Machine-learning estimates, not calculations

Pmmn CuTe(001)/Pnnm CuSe2(010) interface | ML-estimated r²SCAN+rVV10 | ideal work of separation (W_sep) 0.3 J/m²
Fm-3m YH2(110)/P6/mmm ScB2(11-20) interface | ML-estimated r²SCAN+rVV10 | ideal work of separation (W_sep) 2.91 J/m²
Fm-3m ZrN(100) on Cmcm BaPd(010) | ML-estimated r²SCAN+rVV10 | ideal work of separation (W_sep) 0.81 J/m²
P4_2/mnm TiO2(100)/Pnma NdBO3(011) interface | ML-estimated r²SCAN+rVV10 | ideal work of separation (W_sep) 1.01 J/m²
P-62m Pd2Si(0001)/P-6m2 MoP(10-11) interface | ML-estimated r²SCAN+rVV10 | ideal work of separation (W_sep) 3.08 J/m²
Pnma Co2Si(001)/Pnma TiSi(001) interface | ML-estimated r²SCAN+rVV10 | ideal work of separation (W_sep) 3.47 J/m²
Fm-3m NbC(100)/Pnma MgB4(101) interface | ML-estimated r²SCAN+rVV10 (remark: this method failed a lab check: work of separation) | ideal work of separation (W_sep) 2.19 J/m²
Fd-3m SrPd2(100)/Fm-3m KI(100) interface | ML-estimated r²SCAN+rVV10 (remark: this method failed a lab check: work of separation) | ideal work of separation (W_sep) 0.54 J/m²